These calculated values have been blurred a little, so none is exact.

In the case of TaV/amorphous SiO2 (remark: a learned potential made the glass; doubtful), the p-type Schottky barrier height from approximate r2SCAN with HSE06 band edges is 5.04 eV.
Based on approximate r2SCAN+rVV10, the unrelaxed interfacial cleavage energy for monolayer Sb2Te3 on Ti(0001) (remark: the sheet didn't stay whole) is estimated at about 4.5 J/m^2.
For gallium diffusing interstitially in bulk 2H-Se2W (#194, +1 charge state) (remark: r2SCAN's barrier changed by -0.13 eV from the smaller supercell to the larger, so it may not be converged in the cell's size), the upper bound on the 3D migration barrier at the approximate DFT-r2SCAN level of theory is 4.45 eV.
Using approximate DFT-r2SCAN, we find that the segregation energy from bulk In0.25Ga0.75N for an interstitial copper atom at the interface of In0.25Ga0.75N grown on (0001)-oriented GaN (2.85×10¹⁴ cm⁻²) is about 0.0 eV.
Density functional theory with approximate DFT-r2SCAN puts the E(impurity at interface) − E(impurity in bulk Si) for the Ge/Si(111) heterostructure with an interfacial Ge or Si atom replaced by Se (1.95×10¹⁴ cm⁻²) at about 0.05 eV.
The approximate DFT-HSE06 prediction for the pair binding energy for neutral pair from neutral constituents (> 0 is attractive) of a complex of a magnesium dopant on a hafnium site and a titanium dopant on a hafnium site in monoclinic HfO4Zr (#7, alloy in an ordered configuration) (remark: the host may rearrange around Mg_Hf(0)) is 0.4 eV.
The approximate DFT-HSE06 number for the partition energy ΔE_part (Si0.75Ge0.25 − Si) of Se in place of Ge or Si at the interface of Si0.75Ge0.25 on Si(110) (1.19×10¹⁴ per cm²) (remark: the alloy is an ordered stand-in) is about -0.1 eV.
According to approximate DFT-r2SCAN, the segregation energy from bulk GaN for scandium sitting on aluminum or gallium sites where the AlN layer meets the underlying GaN(0001) (2.85×10¹⁴ cm⁻²) equals about -0.1 eV.
In approximate DFT-HSE06, the (0/-2) transition level above the valence band associated with a complex of an aluminum dopant on a hafnium site and an aluminum dopant on a hafnium site in monoclinic HfO4Zr (#7, alloy in an ordered configuration) (remark: the host may rearrange around Al_Hf–Al_Hf(0)) is 1.70 eV.
In the case of C on S's site next to P on S's site in 2H-MoS2 (P63/mmc), the pair binding energy for neutral pair from neutral constituents (> 0 is attractive) from approximate DFT-HSE06 is 0.8 eV.
At the approximate r2SCAN+rVV10 level, the unrelaxed interfacial cleavage energy for monolayer α-In2Se3 (octahedral In down) on NbSe2 is 0.26 J/m^2.
Our approximate DFT-r2SCAN estimate of the highest TS energy among impurity hops for titanium-vacancy-assisted migration of titanium-site cobalt in hcp Ti (#194) (remark: The search reached its limit of time before it had tried every likely hop, so a lower path is likelier than usual) is about 0.65 eV.
The short answer is that the approximate r2SCAN (VASP, relaxed) impurity segregation energy from the bulk for the Si-site selenium dopant surrounded by 7 Ti and 1 Ge within amorphous Ti0.50(Si,Ge)0.50 in contact with Si0.5Ge0.5 (site 5, sample 21) is about -2.9 eV.
The predicted n-type Schottky barrier height for a W(110)/Li2SiO3(100) (lithium metasilicate structure) stack, using approximate r2SCAN+rVV10 with HSE06 band edges, is about 2.48 eV.
The approximate r2SCAN+rVV10 with HSE06 band edges functional places the ΔEc (film relative to the substrate) for the triclinic HfZrO4(101) [baddeleyite (-101)]/orthorhombic BiTaO4(110) interface at about 1.04 eV.
According to approximate DFT-HSE06, the pair binding energy for neutral pair from neutral constituents (> 0 is attractive) for a complex of a nitrogen dopant on a phosphorus site and a zinc dopant on an indium site in InP equals about -0.36 eV.
The short answer is that the approximate HSE06 + SOC ΔEv (first layer relative to the second layer) for the HgxZn1−xS (x = 0.5)/HgxMg1−xS (x = 0.25) interface, coherently strained to (001)-oriented ZnSe is 0.56 eV.
Going by approximate DFT-HSE06, the pair binding energy for neutral pair from neutral constituents (> 0 is attractive) for a complex of a magnesium dopant on a hafnium site and a tantalum dopant on a hafnium site in monoclinic HfO4Zr (#7, alloy in an ordered configuration) (remark: the host may rearrange around Mg_Hf(0)) should be about 3.4 eV.
